At the ML-r2SCAN level, an amorphous SiO₂/HfO₂ gate stack with 75% Ag–25% Ga oxide dipole layer (remark: a learned potential made the glass; this method failed a lab check; the HfO2 is largely crystalline) shows a shift in threshold voltage of -0.80 V.
At the ML-r2SCAN level, an amorphous SiO₂/HfO₂ gate stack with 75% Dy–25% In oxide dipole layer (remark: a learned potential made the glass; this method failed a lab check; the HfO2 is largely crystalline) shows a shift in threshold voltage of -0.32 V.
According to ML-r2SCAN, an amorphous SiO₂/HfO₂ stack with an oxide layer whose cations are 50% carbon and 50% magnesium at a combined areal density of 10.9×10¹⁴ cm⁻² (remark: a learned potential made the glass; this method failed a lab check; the HfO2 is largely crystalline) has a shift in threshold voltage of -0.43 V.
At the ML-r2SCAN level, an amorphous SiO₂/HfO₂ gate stack with 75% Sc–25% Zr oxide dipole layer (remark: a learned potential made the glass; this method failed a lab check; the HfO2 is largely crystalline) shows a shift in threshold voltage of -0.10 V.
At the ML-r2SCAN level, an amorphous SiO₂/HfO₂ gate stack with 75% Dy–25% Ce oxide dipole layer (remark: a learned potential made the glass; this method failed a lab check; the HfO2 is largely crystalline) shows a shift in threshold voltage of -0.44 V.
According to ML-r2SCAN, an amorphous SiO₂/HfO₂ gate stack with 75% Lu–25% P oxide dipole layer (remark: a learned potential made the glass; this method failed a lab check; the HfO2 is largely crystalline) has a shift in threshold voltage of -0.25 V.
At the ML-r2SCAN level, amorphous SiO2/HfO2 with an oxide layer of 50% La and 50% Li, at 3.6×10¹⁴ cations/cm² (remark: a learned potential made the glass; this method failed a lab check; the HfO2 is largely crystalline) shows a shift in threshold voltage of -0.79 V.
At the ML-r2SCAN level, amorphous SiO2/HfO2 with an oxide layer of 50% P and 50% Zr (remark: a learned potential made the glass; this method failed a lab check; the HfO2 is largely crystalline) shows a shift in threshold voltage of -0.29 V.
At the ML-r2SCAN level, an amorphous SiO₂/HfO₂ gate stack with 50% Nb–50% W oxide dipole layer (remark: a learned potential made the glass; this method failed a lab check; the HfO2 is largely crystalline) shows a shift in threshold voltage of -0.22 V.
According to ML-r2SCAN, amorphous SiO2/HfO2 with an oxide layer of Sn, at 3.6×10¹⁴ cations/cm² (remark: a learned potential made the glass; this method failed a lab check; the HfO2 is largely crystalline) has a shift in threshold voltage of -0.02 V.
At the ML-r2SCAN level, an amorphous SiO₂/HfO₂ gate stack with 75% Nd–25% Nb oxide dipole layer (remark: a learned potential made the glass; this method failed a lab check; the HfO2 is largely crystalline) shows a shift in threshold voltage of -0.43 V.
According to ML-r2SCAN, an amorphous SiO₂/HfO₂ gate stack with 75% Ac–25% Lu oxide dipole layer (remark: a learned potential made the glass; this method failed a lab check; the HfO2 is largely crystalline) has a shift in threshold voltage of -0.51 V.
At the ML-r2SCAN level, amorphous SiO2/HfO2 with an oxide layer of 50% Mo and 50% Y (remark: a learned potential made the glass; this method failed a lab check; the HfO2 is largely crystalline) shows a shift in threshold voltage of -0.26 V.
According to ML-r2SCAN, an amorphous SiO₂/HfO₂ gate stack with 75% Ge–25% Nb oxide dipole layer (remark: a learned potential made the glass; this method failed a lab check; the HfO2 is largely crystalline) has a shift in threshold voltage of -0.10 V.
At the ML-r2SCAN level, an amorphous SiO₂/HfO₂ gate stack with 75% Li–25% Ce oxide dipole layer (remark: a learned potential made the glass; this method failed a lab check; the HfO2 is largely crystalline) shows a shift in threshold voltage of -0.84 V.
According to ML-r2SCAN, the a-SiO₂/sodium oxide/a-HfO₂ heterostructure (remark: a learned potential made the glass; this method failed a lab check; the HfO2 is largely crystalline) has a shift in threshold voltage of -1.63 V.
According to ML-r2SCAN, an amorphous SiO₂/HfO₂ gate stack with 75% Be–25% Ga oxide dipole layer (remark: a learned potential made the glass; this method failed a lab check; the HfO2 is largely crystalline) has a shift in threshold voltage of 0.14 V.
According to ML-r2SCAN, an amorphous SiO₂/HfO₂ stack with an oxide layer whose cations are 50% actinium and 50% zirconium at a combined areal density of 10.9×10¹⁴ cm⁻² (remark: a learned potential made the glass; this method failed a lab check; the HfO2 is largely crystalline) has a shift in threshold voltage of -0.41 V.
According to ML-r2SCAN, an amorphous SiO₂/HfO₂ gate stack with 75% Mo–25% Be oxide dipole layer (remark: a learned potential made the glass; this method failed a lab check; the HfO2 is largely crystalline) has a shift in threshold voltage of -0.12 V.
According to ML-r2SCAN, amorphous SiO2/HfO2 with an oxide layer of Tb, at 10.9×10¹⁴ cations/cm² (remark: a learned potential made the glass; this method failed a lab check; the HfO2 is largely crystalline) has a shift in threshold voltage of -0.41 V.
According to ML-r2SCAN, an amorphous SiO₂/HfO₂ gate stack with 75% Ge–25% Pm oxide dipole layer (remark: a learned potential made the glass; this method failed a lab check; the HfO2 is largely crystalline) has a shift in threshold voltage of -0.18 V.
According to ML-r2SCAN, an amorphous SiO₂/HfO₂ gate stack with 75% Y–25% Al oxide dipole layer (remark: a learned potential made the glass; this method failed a lab check; the HfO2 is largely crystalline) has a shift in threshold voltage of -0.29 V.
According to ML-r2SCAN, an amorphous SiO₂/HfO₂ gate stack with 75% Be–25% Sr oxide dipole layer (remark: a learned potential made the glass; this method failed a lab check; the HfO2 is largely crystalline) has a shift in threshold voltage of -0.31 V.
According to ML-r2SCAN, an amorphous SiO₂/HfO₂ gate stack with 75% Th–25% Pr oxide dipole layer (remark: a learned potential made the glass; this method failed a lab check; the HfO2 is largely crystalline) has a shift in threshold voltage of -0.44 V.
According to ML-r2SCAN, amorphous SiO2/HfO2 with an oxide layer of 75% Ba and 25% Bi (remark: a learned potential made the glass; this method failed a lab check; the HfO2 is largely crystalline) has a shift in threshold voltage of -1.30 V.
According to ML-r2SCAN, an amorphous SiO₂/HfO₂ gate stack with 50% Ac–50% Ca oxide dipole layer (remark: a learned potential made the glass; this method failed a lab check; the HfO2 is largely crystalline) has a shift in threshold voltage of -0.77 V.
At the ML-r2SCAN level, amorphous SiO2/HfO2 with an oxide layer of 50% Cs and 50% Sc (remark: a learned potential made the glass; this method failed a lab check; the HfO2 is largely crystalline) shows a shift in threshold voltage of -1.09 V.
According to ML-r2SCAN, an amorphous SiO₂/HfO₂ gate stack with 75% Ga–25% Yb oxide dipole layer (remark: a learned potential made the glass; this method failed a lab check; the HfO2 is largely crystalline) has a shift in threshold voltage of 0.04 V.
At the ML-r2SCAN level, an amorphous SiO₂/HfO₂ gate stack with 75% Te–25% Sr oxide dipole layer (remark: a learned potential made the glass; this method failed a lab check; the HfO2 is largely crystalline) shows a shift in threshold voltage of -0.89 V.
At the ML-r2SCAN level, SiO₂/HfO₂ (amorphous, dipole layer: P oxide, cation dose: 3.6×10¹⁴/cm²) (remark: a learned potential made the glass; this method failed a lab check; the HfO2 is largely crystalline) shows a shift in threshold voltage of -0.48 V.
At the ML-r2SCAN level, an amorphous SiO₂/HfO₂ gate stack with 50% Li–50% Mo oxide dipole layer (remark: a learned potential made the glass; this method failed a lab check; the HfO2 is largely crystalline) shows a shift in threshold voltage of -0.76 V.